{"formula": "NbSb₃₁O₄₈", "sg": "Pc", "case": "O vacancy", "xc": "ML-DFT-HSE06", "remark": "further charges may be stable", "ε(+/0) − Ev [eV]": 0.9}
{"formula": "HgTbOS", "sg": "P4/nmm", "case": "O vacancy", "xc": "ML-r2SCAN with HSE06 band edges", "remark": "further charges may be stable; 4f levels left out", "ε(+/0) − Ev [eV]": 1.2}
{"formula": "NaAl₅P₄Te₂", "sg": "I4̄m2", "case": "P vacancy", "xc": "ML-DFT-HSE06", "remark": "further charges may be stable", "ε(+/0) − Ev [eV]": 0.9}
{"formula": "Mg₄Te₃S", "sg": "R3m", "case": "antisite Te on the Mg sublattice", "xc": "ML-DFT-HSE06", "remark": "further charges may be stable", "ε(+/0) − Ev [eV]": 0.6}
{"formula": "Zn₄P₆ON₁₂", "sg": "I4̄3m", "case": "C incorporated on the N sublattice", "xc": "ML-r2SCAN with HSE06 band edges", "remark": "further charges may be stable", "ε(+/0) − Ev [eV]": 0.4}
{"formula": "C₈H₈O₂", "sg": "P2₁/c", "case": "Cl incorporated on the O sublattice", "xc": "ML-r2SCAN+rVV10 with HSE06 band edges", "remark": "further charges may be stable", "ε(+/0) − Ev [eV]": 1.9}
{"formula": "RbSO₂Br", "sg": "Pmmn", "case": "antisite Rb on the Br sublattice", "xc": "ML-DD-RSH-CAM", "remark": "further charges may be stable", "ε(+/0) − Ev [eV]": 2.1}
{"formula": "Cu₃As₄S₃Br₃", "sg": "Pnma", "case": "H interstitial defect", "xc": "ML-r2SCAN with HSE06 band edges", "remark": "further charges may be stable", "ε(+/0) − Ev [eV]": 0.6}
{"formula": "BaLaAlO4", "sg": "P21/m", "case": "F on O's site", "xc": "ML-r2SCAN with HSE06 band edges", "remark": "further charges may be stable", "ε(+/0) − Ev [eV]": 5.1}
{"formula": "Ca₄Ge₄O₁₁", "sg": "P1̄", "case": "Mn incorporated on the Ca sublattice", "xc": "ML-DFT-HSE06", "remark": "further charges may be stable", "ε(+/0) − Ev [eV]": 1.1}
{"formula": "BaY₂O₄ (barium yttrium oxide)", "sg": "Pnma", "case": "O vacancy", "xc": "ML-DD-RSH-CAM", "remark": "further charges may be stable", "ε(+/0) − Ev [eV]": 5.2}
{"formula": "AgCoGe₂O₆", "sg": "C2/c", "case": "native Ge interstitial", "xc": "ML-DFT-HSE06", "remark": "further charges may be stable", "ε(+/0) − Ev [eV]": 2.1}
{"formula": "Fr4CdAs2", "sg": "R-3m", "case": "Te on As's site", "xc": "ML-DFT-HSE06", "remark": "further charges may be stable", "ε(+/0) − Ev [eV]": 0.9}
{"formula": "Ag₂In₂SeS₃", "sg": "C2", "case": "F incorporated on the Se sublattice", "xc": "ML-DFT-HSE06", "remark": "further charges may be stable", "ε(+/0) − Ev [eV]": 1.4}
{"formula": "Pb₅SnO₈", "sg": "P2₁2₁2", "case": "Ge incorporated on the Pb sublattice", "xc": "ML-DFT-HSE06", "remark": "further charges may be stable", "ε(+/0) − Ev [eV]": 1.1}
{"formula": "AgCd₂AlO₄", "sg": "I4̄2m", "case": "Tm incorporated on the Cd sublattice", "xc": "ML-DFT-HSE06", "remark": "further charges may be stable; 4f levels left out", "ε(+/0) − Ev [eV]": 1.3}
{"formula": "InCrH₆", "sg": "R3̄", "case": "H vacancy", "xc": "ML-r2SCAN with HSE06 band edges", "remark": "further charges may be stable", "ε(+/0) − Ev [eV]": 2.0}
{"formula": "CsSm(CO₃)₂", "sg": "C2/c", "case": "Cl incorporated on the O sublattice", "xc": "ML-DFT-HSE06", "remark": "further charges may be stable; 4f levels left out", "ε(+/0) − Ev [eV]": 3.5}
{"formula": "HfTiO₄ (hafnium titanate)", "sg": "I4₁/a", "case": "H interstitial defect", "xc": "ML-r2SCAN with HSE06 band edges", "remark": "further charges may be stable", "ε(+/0) − Ev [eV]": 3.8}
{"formula": "Ac₂NpO₆", "sg": "Pnnm", "case": "O vacancy", "xc": "ML-DD-RSH-CAM", "remark": "further charges may be stable", "ε(+/0) − Ev [eV]": 4.2}
{"formula": "KRbGa₂Pd₂O₆", "sg": "R3̄m", "case": "Fe incorporated on the K sublattice", "xc": "ML-r2SCAN with HSE06 band edges", "remark": "further charges may be stable", "ε(+/0) − Ev [eV]": 1.7}
{"formula": "Mg₂TeS", "sg": "I4̄2d", "case": "H interstitial defect", "xc": "ML-DFT-HSE06", "remark": "further charges may be stable", "ε(+/0) − Ev [eV]": 1.8}
{"formula": "LiGeSbSe₃", "sg": "P3m1", "case": "Mo incorporated on the Sb sublattice", "xc": "ML-DFT-HSE06", "remark": "further charges may be stable", "ε(+/0) − Ev [eV]": 0.3}
{"formula": "BaMg2P2", "sg": "P-3m1", "case": "S on P's site", "xc": "ML-DFT-HSE06", "remark": "further charges may be stable", "ε(+/0) − Ev [eV]": 1.8}